Surrogate-model predictions

[surrogate r²SCAN+rVV10] La(001) on TiB(101) (FeB structure) (remark: this method has passed no lab check, and failed one on pairs that react): work of separation W_sep = 2.85 J/m²
[surrogate r²SCAN+rVV10] CsCl-type NdHg (110)/cubic CoAl (110): work of separation W_sep = 2.73 J/m²
[surrogate r²SCAN+rVV10] MgAl₂O₄ (001) (spinel structure)/Au (111) interface (remark: this method failed a lab check: a work of adhesion's change between two substrates): work of separation W_sep = 0.72 J/m²
[surrogate r²SCAN+rVV10] Pnma SrHfO3(010) on Pna21 BiInO3(100): work of separation W_sep = 1.29 J/m²
[surrogate r²SCAN+rVV10] cubic Sc₃InN (100)/cubic Ca (100): work of separation W_sep = 1.4 J/m²
[surrogate r²SCAN+rVV10] rhombohedral RbTmS₂ (101̄4)/tetragonal GeO₂ (100): work of separation W_sep = 0.66 J/m²
[surrogate r²SCAN+rVV10] P6/mmm LaZn5(11-21) on P4/mmm TiAl(101): work of separation W_sep = 2.72 J/m²
[surrogate r²SCAN+rVV10] I4/mcm Co2B(101) on P63/mmc MnSb(10-10): work of separation W_sep = 2.75 J/m²